# Values estimated by a neural network for known or invented materials (not calculations)

We ran ML-r²SCAN+rVV10 on AgCl(100) [Fm-3m] grown on RbLuSe2(0001) [R-3m] (remark: this method failed a lab check) and found that its work per unit area to separate the interface into two free surfaces is 0.4 J m⁻². When Co-terminated CoSi(111) with a RuAl(110) overlayer is calculated with ML-r²SCAN+rVV10 (remark: this method failed a lab check), the reversible work per unit area to separate the interface into two free surfaces is 3.8 J m⁻². We ran ML-r²SCAN+rVV10 on glassy Si0.85Ba0.15ON0.56 (remark: a learned potential made the glass) and found that its Young's modulus is 97 GPa. When the (1-22) surface of Y13C67 (P-1) is calculated with ML-PBEsol, the surface energy per unit area is 1.0 J m⁻².